Machine-learning estimates, not calculations

4H-SiC, W_C with a neighbouring V_C, q = -1 | ML-estimated r2SCAN | migration barrier: 4.06 eV
BAs (F-43m), N on interstitial sites, q = 0, zinc-blende | surrogate r2SCAN | migration energy: 1.52 eV